A fitted model's guesses for materials that may not exist

ML-DFT-r2SCAN run on La3Ag2 [I4/mmm] finished: enthalpy of formation = -0.19 eV/atom
ML-DFT-r2SCAN run on InRhTiZn [F-43m] finished: enthalpy of formation = -0.40 eV/atom